Formula & Theory & Remark & ρ [g/cm^3] \\
\hline
amorphous Si72Al12Zr8Ba8 oxide & ML-r2SCAN+rVV10 & a learned potential made the glass & 2.81 \\
amorphous Sr26S67Te7 & ML-r2SCAN+rVV10 & a learned potential made the glass & 3.60 \\
amorphous indium-gallium-germanium-tellurium (10 at.% In, 4 at.% Ga, 18 at.% Ge and 68 at.% Te) & ML-r2SCAN+rVV10 & a learned potential made the glass & 5.55 \\
amorphous As79Mg21 oxide & ML-r2SCAN+rVV10 & a learned potential made the glass & 4.02 \\
amorphous silicon-tellurium-sulfur (57 at.% Si, 18 at.% Te and 25 at.% S) & ML-r2SCAN+rVV10 & a learned potential made the glass & 2.96 \\
amorphous Sn-Hf-Al-In-O (cation ratio Sn:Hf:Al:In = 58:20:13:9) & ML-r2SCAN+rVV10 & a learned potential made the glass & 6.89 \\
amorphous titanium-antimony-selenium (9 at.% Ti, 38 at.% Sb and 53 at.% Se) & ML-r2SCAN+rVV10 & a learned potential made the glass & 5.15 \\
amorphous Bi70Ba30 oxide & ML-r2SCAN+rVV10 & a learned potential made the glass & 7.15 \\